Estimates, from a fitted model

For each compound: ML-estimated band gap [electron volts]; ML-estimated formation enthalpy per atom [eV/atom]; ML-estimated θ_D [K]; ML-estimated bulk modulus K [gigapascals]; ML-estimated dielectric constant ε_∞
KBi(SeO$_4$)$_2$ = 3.5, -1.1, 270, 43, 3.7
MoTe$_{0.04}$S$_{1.96}$ = 1.8, -1.0, 310, 55, 13
Zn$_{1.007}$Te$_{0.945}$Sb$_{0.0245}$As$_{0.0245}$ = 2.0, -0.58, 230, 49, 7.6
RbLaGeS$_4$ = 3.4, -1.5, 210, 24, 4.8
ZnSn$_{0.9}$Ge$_{0.1}$As$_2$ = 0.70, -0.24, 280, 63, 12
MgNBr = 4.2, -1.0, 270, 28, 3.5
Sr$_4$Sb$_3$S$_8$I = 1.9, -1.4, 230, 36, 6.6
CaCoCl$_4$ = 3.9, -1.8, 220, 24, 3.0
GdLu7Se6S6 = 2.2, -2.2, 230, 68, 6.6
K$_{0.7}$Rb$_{0.3}$SnI$_3$ = 1.8, -1.0, 120, 13, 5.5
Dy$_{0.8}$Ho$_{0.2}$Br$_3$ = 4.7, -2.2, 140, 20, 3.5
SbAg(IO$_4$)$_2$ = 3.1, -0.61, 250, 44, 4.2
SrSiAg$_2$O$_4$ = 2.5, -2.1, 290, 90, 3.8
K$_3$S$_{12}$As$_7$ = 2.1, -0.50, 190, 16, 5.7
Sr$_{0.92}$Mg$_{0.08}$Si$_6$N$_8$ = 3.7, -1.3, 740, 160, 4.3
BaNd$_2$S$_4$ = 2.8, -2.4, 270, 62, 6.0
RbSbBrF$_{2.96}$Ag$_{0.04}$ = 3.8, -2.2, 160, 16, 2.8
GeSe$_6$Tl$_2$As$_2$ = 1.3, -0.27, 150, 23, 10
Sr1.63La0.37FeSbO6 = 2.2, -2.5, 480, 160, 4.3
Nd$_{2.96}$Y$_{0.04}$WCl$_3$O$_6$ = 3.6, -3.1, 340, 110, 4.4
CsAg5S3 = 1.3, -0.39, 160, 39, 6.6
Si(SeO$_3$)$_2$ = 5.8, -1.6, 390, 39, 3.3
Cs$_2$SnF$_{5.55}$Br$_{0.45}$ = 5.2, -2.9, 170, 19, 2.1
K$_{0.05}$Rb$_{2.95}$NdBr$_6$ = 4.9, -2.1, 130, 13, 2.7
Os$_3$Cl$_4$Br$_4$ = 1.2, -0.43, 140, 21, 5.9
Si0.5Ge0.5O2 = 6.8, -2.6, 460, 45, 2.6
CsCe$_2$Cu$_{0.94}$Ag$_{0.06}$Se$_4$ = 1.6, -1.8, 180, 36, 5.6
KAsS2 = 2.2, -0.73, 190, 15, 4.6
NaGe$_3$P$_{2.85}$As$_{0.15}$ = 2.0, -0.25, 280, 33, 9
I$\bar{4}$2d Ca(BS$_2$)$_2$ = 3.7, -1.1, 390, 55, 5.1
BiAgOSe0.5S0.5 = 1.2, -0.70, 220, 77, 11
SrCe$_2$Si$_3$O$_{10}$ = 3.8, -3.5, 480, 110, 3.0